Estimates, from a fitted model

# ML-estimated lattice parameter a [Å]; ML-estimated Debye temperature [kelvin]; ML-estimated highest phonon frequency [cm⁻¹]; ML-estimated thermal conductivity [W/(m K)]
ErGaFe [P4/nmm] | 5.26 290 240 6.2
tetragonal Sm1.6Ce0.4Co1.93Ge [P4/mbm] | 6.16 260 270 1.8
Ba2EuTaO6 [Fm-3m] | 8.4 360 760 3.1
FePdI6 [R-3] | 7.2 120 200 1.0
tetragonal Rb5AsP4S12 [P42/m] | 11.9 170 610 0.8
cubic PdZr2N4 [Fd-3m] | 8.6 480 750 11
hexagonal W0.74Mo0.26B2 [P63/mmc] | 3.05 640 910 43
cubic Tb0.97Ce0.03PdBi [F-43m] | 6.8 220 160 2.1
cubic Pd45Co5Mn28.18In21.82 [Fm-3m] | 6.7 230 210 22
trigonal Pr1.92La0.08SO2 [P-3m1] | 3.98 370 420 5.4
cubic Cs(IrO3)2 [Fd-3m] | 9.9 280 720 4.6
tetragonal Cs2AgAuBr6 [I4/mmm] | 8.1 120 220 0.48
tetragonal Cu3SiO5 [P4/ncc] | 7.1 430 990 4.5
tetragonal BaCu1.23In0.77P2 [I4/mmm] | 4.14 300 300 2.8
hexagonal K6Na3Sb4Ga [P63/mmc] | 8.7 190 230 0.8
Ho3GaCoSe7 [P63] | 9.7 230 270 1.0
Ca4PdO6 [R-3c] | 9.4 480 610 2.4
cubic Mn3Cu0.3Ge0.7N0.86 [Pm-3m] | 4.27 440 590 6.3
Zr0.85Ce0.15Al3 [I4/mmm] | 5.30 500 370 25
Ge2Sm2Cd [P4/mbm] | 7.5 290 220 12
rhombohedral ScKSe2 [R-3m] | 3.98 280 270 2.8
LiYbSn [P63mc] | 4.80 230 300 2.4
cubic Sn0.35In0.65Te [Fm-3m] | 6.9 170 110 10
tetragonal CaFe2C2 [I4/mmm] | 3.69 440 910 7.7
cubic BeNiBi [F-43m] | 5.74 280 420 38
rhombohedral Fe2Si17 [R-3m] | 7.7 630 470 12
tetragonal YbGeAsO [P4/nmm] | 4.07 250 460 2.7
hexagonal AgFeBP2O11 [P6122] | 8.1 350 1300 3.7
hexagonal ordered Mg0.25Hg0.75 [P63/mmc] | 5.00 110 160 44
rhombohedral PbBi0.91Sb1.09Se4 [R-3m] | 4.19 180 180 0.74
cubic Cu0.48In0.52Cr2Se4 [Fd-3m] | 11.0 250 300 2.2
Sc3Co29Si4B10 [P4/nmm] | 10.6 530 630 8